Estimates for ideal, clean interfaces

- Ta(100) (Im-3m) on a TlSbTe2(11-20) (R-3m) substrate: ML-r2SCAN+rVV10 (remark: this method failed a lab check: work of separation) work of separation 2.74 J/m²
- ZnTe(100) (F-43m) on a LaCuOSe(102) (P4/nmm) substrate: ML-r2SCAN+rVV10 work of separation 0.63 J/m²
- Cmc21 MoP2(111) on Cmcm HfTe5(010): ML-r2SCAN+rVV10 work of separation 0.52 J/m²
- Ba2SnO4(001) (I4/mmm) on a Ga4GeO8(001) (C2/m) substrate: ML-r2SCAN+rVV10 work of separation 1 J/m²
- P63mc GaN(11-20) on I4/mmm Ba4Sb2O(001): ML-r2SCAN+rVV10 work of separation 0.98 J/m²
- AuBr(001) (P42/ncm) on a LaSF(001) (P4/nmm) substrate: ML-r2SCAN+rVV10 work of separation 0.31 J/m²
- Cu3Sn(100) (Pmmn) on a GeSe(100) (Pnma) substrate: ML-r2SCAN+rVV10 (remark: this method failed a lab check: work of separation) work of separation 0.69 J/m²
- NbAs2(20-1) (C2/m) on a V(100) (Im-3m) substrate: ML-r2SCAN+rVV10 work of separation 3.81 J/m²
- Pt2Si(112) (I4/mmm) on a HgF2(110) (Fm-3m) substrate: ML-r2SCAN+rVV10 (remark: this method failed a lab check: work of separation) work of separation 2.25 J/m²
- PrCd(110) (Pm-3m) on a PtSe2(0001) (P-3m1) substrate: ML-r2SCAN+rVV10 work of separation 1.53 J/m²
- InTe(100) (Fm-3m) on a PaIr3(100) (Pm-3m) substrate: ML-r2SCAN+rVV10 work of separation 2.57 J/m²
- P63/mmc Os(10-10) on Immm Nb3B4(001): ML-r2SCAN+rVV10 work of separation 5.41 J/m²
- Mo2GaC(0001) (P63/mmc) on a Si3N4(10-10) (P63/m) substrate: ML-r2SCAN+rVV10 (remark: this method failed a lab check: work of separation) work of separation 3.77 J/m²
- SmRh(100) (Pm-3m) on a KBr(100) (Fm-3m) substrate: ML-r2SCAN+rVV10 (remark: this method failed a lab check: work of separation) work of separation 0.53 J/m²
- Mo2C(010) (Pbcn) on a MgV2O6(001) (C2/m) substrate: ML-r2SCAN+rVV10 (remark: this method failed a lab check: work of separation) work of separation 1.98 J/m²
- SrMg(110) (Pm-3m) on a TiO2(112) (I41/amd) substrate: ML-r2SCAN+rVV10 (remark: this method failed a lab check: work of separation) work of separation 1.51 J/m²
- R-3 MgPdF6(01-12) on I41/a BaWO4(101): ML-r2SCAN+rVV10 work of separation 0.39 J/m²
- AuSn(10-10) (P63/mmc) on a Ti3Al(20-21) (P63/mmc) substrate: ML-r2SCAN+rVV10 work of separation 2.75 J/m²
- P6/mmm HfB2(10-11) on R-3c Ni3C(01-12): ML-r2SCAN+rVV10 work of separation 4.3 J/m²
- Ta2N(10-10) (P-31m) on a GaF3(01-12) (R-3c) substrate: ML-r2SCAN+rVV10 (remark: this method failed a lab check: work of separation) work of separation 2.16 J/m²
- P63/mmc Ru(10-10) on Fm-3m Pd(100): ML-r2SCAN+rVV10 work of separation 4.84 J/m²
- Ca(001) bonded to Ta-ended ε-Fe2N-structured Ta2N(0001): ML-r2SCAN+rVV10 (remark: this method has passed no lab check, and failed one on pairs that react) work of separation 2.35 J/m²
- Pm-3m SrTl(110) on C2/m MgV2O6(001): ML-r2SCAN+rVV10 (remark: this method failed a lab check: work of separation) work of separation 1.26 J/m²
- HfW2(100) (Fd-3m) on a ThSe(100) (Fm-3m) substrate: ML-r2SCAN+rVV10 work of separation 2.54 J/m²
- Pd3S(001) (Cmcm) on a TiSi2(001) (Cmcm) substrate: ML-r2SCAN+rVV10 work of separation 3.05 J/m²
- MoSi2(001) (I4/mmm) on an IrSi(101) (Pnma) substrate: ML-r2SCAN+rVV10 work of separation 3.3 J/m²
- TaS2(0001) (P63/mmc) on a MgO(100) (Fm-3m) substrate: ML-r2SCAN+rVV10 (remark: this method failed a lab check: work of separation) work of separation 0.68 J/m²
- Mn2Au(001) (I4/mmm) on a PtSn(10-11) (P63/mmc) substrate: ML-r2SCAN+rVV10 work of separation 3.13 J/m²
- C2/m Ti8Se3(001) on Pbam Ca2SnO4(111): ML-r2SCAN+rVV10 (remark: this method failed a lab check: work of separation) work of separation 2.46 J/m²
- Na2S(110) (Fm-3m) on a K2Se3(110) (Cmc21) substrate: ML-r2SCAN+rVV10 work of separation 0.39 J/m²
- Ir2Si(100) (Pnma) on a Sr2Si(001) (Pnma) substrate: ML-r2SCAN+rVV10 (remark: this method failed a lab check: work of separation) work of separation 2.58 J/m²
- I4/mmm Pa(110) on P63/mmc Hf2S(0001): ML-r2SCAN+rVV10 work of separation 3.38 J/m²